Estimated by a model fitted to DFT

crystal & space group & case & theory & result \\
\hline
α-quartz GeO2 & P3121 & In on Ge's site next to interstitial H & ML-predicted HSE06 & binding energy (positive if they attract) (In_Ge(-1) + H_i(+1) → In_Ge–H_i(0)) 1.25 eV \\
monoclinic HfO2 & P21/c & W on Hf's site next to interstitial K & ML-predicted HSE06 & binding energy (positive if they attract) (W_Hf(-3) + K_i(0) → W_Hf–K_i(-3)) 1.29 eV \\